Output of a DFT surrogate for known or invented materials:

Within ML-r²SCAN, selenium in titanium at 700 K is found to have a Gibbs energy of GB segregation of -0.6 eV.

Within ML-r2SCAN+U and HSE06, Ca2O8V3 [C2/m] is found to have an ε(0) of 23.

Within an ML model of the study of a defect (r2SCAN+rVV10, against HSE06's band edges, with one trapped carrier's self-interaction removed), copper at the cadmium position (Cu_Cd) in Cd3SSe2 [Cc] (remark: further charges may be stable) is found to have a ΔHf of the defect at EF = E_VBM + Eg/2 in its most favorable growth limit of 0.6 eV.

Within ML-r2SCAN+rVV10, amorphous Ge36In18S46 (remark: a learned potential made the glass) is found to have a Young's modulus E of 43 GPa.

AlCoAs3Pt4 [I4/mmm] was studied in ML-r²SCAN, where its shear modulus G equals 45 GPa.

Within ML-PBEsol, Ge2Pd2Yb [Cmce] is found to have a ρ(300 K) of 30 μΩ-cm.

Within ML-r2SCAN+rVV10 with HSE06 band edges, P4/nmm Bi2OS2(001) on P42/nmc HfO2(100), fit 2 is found to have a barrier height for holes going from Bi2OS2 to HfO2 of 1.8 eV.

F12Ni2Sr2Ti [P-1] was studied in ML-HSE06, where its ε_inf equals 2.4.